# ML estimates (not calculations)

When CsLiGa2Se2S2 in C2/m is calculated with ML-r2SCAN+rVV10, the cohesive energy is 3.62 eV/atom. When CaMgZn2O4 in I-42d is calculated with ML-r2SCAN, the cohesive energy is 4.52 eV/atom.